Rough figures, taken from calculations and perturbed at random.

Question: For WO3 (001) (P4/nmm) covered by Ni3Sn4 (100) (C2/m) (remark: this method failed a lab check: work of separation), what is the work of separation per unit area in approximate r2SCAN+rVV10? Answer: about 1.39 J/m2.
Method: approximate r2SCAN+rVV10; property: work of separation per unit area; structure: I4/mmm Ca4P2O(101) on Pmn21 Ag3PSe4(010); value: 1.42 J/m2.
Estimated work of separation per unit area for Pm-3m ScAl3(100) on C2/c SrAl4O7(100) (remark: this method failed a lab check: work of separation) (approximate r2SCAN+rVV10): 1.14 J/m2.
Q: What is the approximate r2SCAN+rVV10 interface separation energy for the MoSi-terminated W5Si3-structured Mo5Si3 (110)–Au (111) interface? A: 3.3 J/m2.
With approximate r2SCAN+rVV10, the work of separation per unit area for AuSn4 (010) (Ccce) covered by PtCoO2 (11-20) (R-3m) is 2.1 J/m2.
For the interface separation energy for Rh(111) on MgO(001) (rock salt structure) (remark: this method failed a lab check: a work of adhesion's change between two substrates), the approximate r2SCAN+rVV10 value is 1.03 J/m2.
Note on Pd3B (001) (Pnma) covered by Co2FeAl (110) (Fm-3m): work of separation per unit area with approximate r2SCAN+rVV10 is about 3.5 J/m2.
Within the approximate r2SCAN+rVV10 approximation, the work of separation per unit area for C (100) (Fd-3m) covered by LaTe (100) (Fm-3m) (remark: this method failed a lab check: work of separation) takes the value about 1.8 J/m2.
The work of separation per unit area obtained with approximate r2SCAN+rVV10 for CdZnTe2 (100) (P-4m2) [zincblende (110)] covered by YPtSb (110) (F-43m) is about 1.1 J/m2.
